Rough figures, taken from calculations and perturbed at random

1. 4H-SiC, silicon vacancy complexed with vanadium on the silicon site: approximate HSE (remark: vanadium_Si–v_Si can rearrange into a lower defect) (−1/−2) CTL below the CBM 1.15 eV